Surrogate-model predictions

Calculations on the YH2 (111)/Hf3Si2 (110) interface with ML-r2SCAN+rVV10 yield a work of separation of 2.39 J/m².
Calculations on the HfGeO4 (001)/RuS2 (100) interface with ML-r2SCAN+rVV10 yield a work of separation of 0.64 J/m².